Surrogate-model predictions

surrogate r2SCAN+rVV10 predicts that R3c BiFeO3 (11-20)/F-43m ScPtSb (110) has a work of separation of 1.85 J/m².
surrogate r2SCAN+rVV10 predicts that Pm-3m TmMg (110)/I4/mmm Y2BiO2 (103) has a work of separation of 1.83 J/m².
surrogate r2SCAN+rVV10 predicts that Fm-3m Cu (100)/C2/c MgGeO3 (110) (remark: this method failed a lab check: work of separation) has a work of separation of 0.82 J/m².
surrogate r2SCAN+rVV10 gives Pmn21 WTe2 (001)/Pm-3m MgAu (110) a work of separation of 0.66 J/m².
surrogate r2SCAN+rVV10 gives P4bm Ba2TiSi2O8 (100)/Pnnm OsP2 (010) a work of separation of 0.99 J/m².
surrogate r2SCAN+rVV10 predicts that P63/mmc Co(0001) on I-42d CdSnAs2(110) (remark: this method failed a lab check: work of separation) has a work of separation of 2.05 J/m².
surrogate r2SCAN+rVV10 predicts that P-3m1 SrMg2As2 (0001)/Fm-3m PbTe (111) has a work of separation of 0.78 J/m².
surrogate r2SCAN+rVV10 gives I4/mcm Co2B(110) on P42/nmc ZrO2(100) (remark: this method failed a lab check: work of separation) a work of separation of 2.21 J/m².
surrogate r2SCAN+rVV10 predicts that P63/mcm Zr5Al3C (10-11)/Fm-3m CsF (110) (remark: this method failed a lab check: work of separation) has a work of separation of 1 J/m².
surrogate r2SCAN+rVV10 gives P213 PdGa (100)/Pnma SrNbO3 (010) a work of separation of 1.59 J/m².
surrogate r2SCAN+rVV10 gives P-6m2 TaN (10-10)/P-3m1 Ba3MgNb2O9 (01-11) (remark: this method failed a lab check: work of separation) a work of separation of 1.8 J/m².
surrogate r2SCAN+rVV10 predicts that Pm-3m HfRu (110)/P63/mcm Hf5Al3N (10-10) has a work of separation of 4.51 J/m².
surrogate r2SCAN+rVV10 predicts that Mg (0001) in contact with OsO2 (110) (rutile structure) (remark: this method has passed no lab check, and failed one on pairs that react) has a work of separation of 2.77 J/m².
surrogate r2SCAN+rVV10 predicts that Pbcn V2C (110)/Pm-3m CoGa (110) has a work of separation of 4.29 J/m².
surrogate r2SCAN+rVV10 predicts that P63/mmc PdTe(10-11) on P21/c ZrO2(110) (remark: this method failed a lab check: work of separation) has a work of separation of 0.67 J/m².
surrogate r2SCAN+rVV10 predicts that P6/mmm CoSn (0001)/Im-3m W (100) has a work of separation of 5.21 J/m².
surrogate r2SCAN+rVV10 predicts that Cmc21 MoP2 (010)/P63/mmc Zr (10-10) has a work of separation of 4.91 J/m².
surrogate r2SCAN+rVV10 predicts that La(001) on TiB(101) (FeB structure) (remark: this method has passed no lab check, and failed one on pairs that react) has a work of separation of 2.85 J/m².
surrogate r2SCAN+rVV10 gives P42/mnm CoGa3 (100)/Fm-3m ThN (111) a work of separation of 3.03 J/m².
surrogate r2SCAN+rVV10 gives K (110) in contact with ThO2 (111) (fluorite structure) (remark: this method failed a lab check: a work of adhesion's change between two substrates) a work of separation of 0.29 J/m².
surrogate r2SCAN+rVV10 gives P6/mmm FeSn (10-10)/P212121 GeF2 (101) (remark: this method failed a lab check: work of separation) a work of separation of 0.71 J/m².
surrogate r2SCAN+rVV10 predicts that Cmcm HfSi2 (001)/I41md NbP (001) has a work of separation of 3.74 J/m².
surrogate r2SCAN+rVV10 gives I4/mmm In (110)/Fd-3m C (111) (remark: this method failed a lab check: work of separation) a work of separation of 2.97 J/m².
surrogate r2SCAN+rVV10 gives P213 FeSi (100)/Fm-3m GeTe (100) a work of separation of 2.25 J/m².